At the ML-r²SCAN with HSE06 band edges level, a V_W center in orthorhombic Ga2WN4 in Pna21 (at the defect's most favorable μ limit) (remark: further charges may be stable) shows a formation energy (charge -1, Fermi level at VBM) of 9.3 eV.
According to ML-r²SCAN+rVV10 shifted to the HSE06 gap, CdSn3H8 in R-3m has an Abbe no. of 7.
At the ML-r²SCAN level, hexagonal Tb2Pr3In15Co5Sb10 in P63/mmc shows an absorption cross section per particle volume (C_abs/V) for a small sphere immersed in water, 400 to 700 nm of 10 μm²/μm³.
At the ML-r²SCAN level, triclinic La3AlPd in P-1 shows a cohesive energy of 4.4 eV per atom.
At the ML-r²SCAN+U and HSE06 level, rhombohedral Sr6AlCr(BO3)6 in R-3 shows a total IR intensity of 24849 km/mol.
At the ML-r²SCAN+rVV10 level, Na5Th4Al12Si12 in Cmmm shows an elastic modulus (E) of 86 GPa.
According to ML-r²SCAN+rVV10 with HSE06 band edges, a rutile-type iridium oxide (100) contact on hexagonal potassium arsenide (10-10), fit 2 (remark: this method failed a lab check) has a Schottky barrier Φp of 0.4 eV.
At the ML-r²SCAN level, orthorhombic La2Ni2SiC in Immm shows a maximum on-site magnetic moment of 0.13 Bohr magnetons.
At the ML-r²SCAN+rVV10 with HSE06 band edges level, a Si_Al center in AlSb (remark: further charges may be stable) shows a (+/0) CTL below the CBM of 0.2 eV.
At the ML-r²SCAN level, PrV6Rh in P21/m (remark: 4f moments left out) shows a maximum on-site magnetic moment of 1.1 Bohr magnetons.
According to ML-r²SCAN shifted to the HSE06 gap, orthorhombic Cs3CuSn4 in Pmmn has a 589 nm birefringence of 1.4.
At the ML-r²SCAN+rVV10 level, rhombohedral Y8AsTe4S3 in R-3m shows a reflectance dip wavelength of 415 nm.
At the ML-r²SCAN level, YbYSe3 in P-1 shows a valence band DOS mass of 1.6 m_e.
According to ML-r²SCAN, hexagonal Sc2Rh3Ru in P63/mmc has a volume per atom of 16 A^3/atom.
According to ML-r²SCAN+rVV10, the (001) surface of Ba3GeO in Pnma has an azimuthally averaged tensile surface stress of 0.6 N/m.
According to ML-r²SCAN+rVV10 and r²SCAN, SrPb3Se4 in Pm has a maximum longitudinal piezoelectric coefficient e33* of 1.2 C m⁻².
At the ML-r²SCAN+rVV10 shifted to the HSE06 gap level, monoclinic C13H16ZnNO in P21 shows a threshold energy for direct absorption of 1 per micrometer of 3.7 eV.
At the ML-HSE06 level, Na2O in Pn-3m shows an index of refraction of 1.63.
According to ML-r²SCAN, hexagonal GeC in P63mc (for T = 300 K) has a coherences' conductivity κC as a percentage of total lattice thermal conductivity of 0.
According to ML-r²SCAN+U, tetragonal SbCoF6 in I4/mmm has an elastic modulus (E) of 60 GPa.
According to ML-r²SCAN+U+rVV10, orthorhombic C3H9P6N3Te2V2 in P2221 has a bandwidth of spin-wave excitations of 38 meV.
At the ML-r²SCAN+U level, trigonal Mg3FeTcO7 in P3 shows a net magnetic moment μ of 0.10 Bohr magnetons per atom.
According to ML-r²SCAN+rVV10, Pm-3m CsPbF3(100) on Fm-3m BaO(100) has a shortest nearest-neighbor distance across the interface of 2.3 Å.
According to ML-r²SCAN, triclinic BaLaCaNbO6 in P1 has a maximum effective transverse piezoelectric coefficient e31,f of 0.7 C m⁻².
At the ML-r²SCAN level, hexagonal Ti18Ag5Te5Ir12 in P-6 shows a maximum sphere-projected spin moment of 0.4 Bohr magnetons.
According to ML-r²SCAN+rVV10 shifted to the HSE06 gap, rhombohedral LaZnAsTe in R-3m has a n⊥c (λ = 589 nm) of 3.8.
According to ML-r²SCAN+rVV10, rhombohedral KSmS2(10-14) on top of tetragonal tin dioxide (110), fit 2 has a shortest nearest-neighbor distance across the interface of 2.3 Å.
According to ML-r²SCAN, hexagonal LiCa4Ta9Zn2C24 in P6/mmm has an elastic modulus (E) of 248 GPa.
According to ML-r²SCAN+rVV10 and r²SCAN, orthorhombic Ba2In3BSe13 in Pnma has a polaron binding energy for holes of 39 meV.
According to ML-r²SCAN, orthorhombic Cu2MnSiTe4 in Pmn21 has a volume per atom of 27 A^3/atom.
At the ML-r²SCAN level, orthorhombic RaIrGa4 in Pmma shows a reflectance dip wavelength of 514 nm.
According to ML-r²SCAN, NaAlSi in F-43m has a lattice vibrational free energy at 50 K of 42 meV atom⁻¹.